Surrogate-model predictions for real and hypothetical materials (not first-principles results).

Task: estimate the ML-r²SCAN result for the praseodymium ruthenium arsenide PrRu₄As₁₂ (space group I4̄).
Answer: plasma frequency 1.50 eV

Task: estimate the ML-r²SCAN result for Zr₈Zn₇GaIr₈ intermetallic (space group P6̄2m).
Answer: plasma frequency 2.74 eV

Task: estimate the ML-r²SCAN result for the hafnium silver oxide HfAg₄O₅ (space group P4/mmm).
Answer: plasma frequency 2.41 eV

Task: estimate the ML-r²SCAN result for Y2LaMg2 (space group P4/mbm).
Answer: plasma frequency 2.47 eV